Surrogate-model predictions

Q: What does estimated r²SCAN+rVV10 give for Fm-3m Ag(111) on Fm-3m Ar(110) (remark: this method failed a lab check: work of separation)?
A: The interface separation energy is 0.17 J/m2.

Task: estimate the estimated r²SCAN+rVV10 result for tetragonal TaNi₂(001) grown on orthorhombic CuTe(001).
Answer: interface separation energy 1.8 J/m2

Task: estimate the estimated r²SCAN+rVV10 result for trigonal Sc₂C(0001) grown on cubic TiN(100).
Answer: interface separation energy 2.48 J/m2

Q: What does estimated r²SCAN+rVV10 give for cubic LaZn(100) grown on cubic ZrN(100)?
A: The interface separation energy is 2.13 J/m2.